At the ML-r2SCAN level, InScSr2O5 (Ima2) shows a κL (avg., isotopically pure, 300 K, r2SCAN-BTE) of 2.5 W/(m·K).

According to ML-r2SCAN, the (121) facet of Pd3Ga2GeY3 (Pcca) has a surface energy per unit area of 1.3 J m-2.

At the ML-r2SCAN level, Bi3AsSe2 (C2/c) shows a bulk modulus B of 54 GPa.

According to ML-r2SCAN with HSE06 band edges, the EuSi2/Si(001) contact, with segregated Sn (remark: this method failed a lab check) has an n-type Schottky barrier height of 0.5 eV.

At the ML-r2SCAN level, Ca and Ba on each other's sites in Ba4CaO5 (I4/m) (charge: 0) shows an antisite pair formation energy (nearby sites) of -0.2 eV.

At the ML-r2SCAN+rVV10 level, the (100) facet of PoGaCl6 (Cm) shows an ionization potential (IP) of 7.2 eV.

At the ML-r2SCAN+rVV10 level, non-crystalline Al0.75Hf0.17Mg0.08O1.54 (remark: a learned potential made the glass) shows a tensile modulus of 154 GPa.

According to ML-HSE06 with spin–orbit coupling, Ga0.6875Al0.3125Sb/Hg0.5625Zn0.4375S0.8125Te0.1875, coherently strained to (001)-oriented GaSb (remark: this method failed a lab check) has a CBO (Hg0.5625Zn0.4375S0.8125Te0.1875 relative to Al0.3125Ga0.6875Sb) of -1.1 eV.

At the ML-r2SCAN level, the (100) surface of LaMg4Cu (Pmma) shows a work function Φ of 3.3 eV.

At the ML-r2SCAN level, the (10-11) facet of In2MgBa (R-3m) shows a work function Φ of 2.7 eV.

At the ML-r2SCAN+rVV10 level, non-crystalline silicon-boron-carbon-nitrogen (58 at.% Si, 13 at.% B, 11 at.% C and 18 at.% N, mass density 2.261 g cm⁻³) (remark: a learned potential made the glass) shows a formation energy E_f of -0.1 eV/atom.

According to ML-r2SCAN+rVV10, SiRu3W12 (R-3) has a predicted electronic band gap of 0.0 eV.